# Estimates from a network trained on simulations for known or invented materials (not simulated directly)

| Crystal | Space group | Theory | Result |
|---|---|---|---|
| IrLa3 | P6322 | ML-r2SCAN | elastic constant (C11) 62 GPa |
| MnPd6Sn | P4/mmm, no. 123 | ML-r2SCAN | cohesive energy 4.29 eV/atom |